Cs2AgTaTe4 (space group Fddd), (111) surface / ML-r2SCAN+rVV10 / ionization energy: 4.1 eV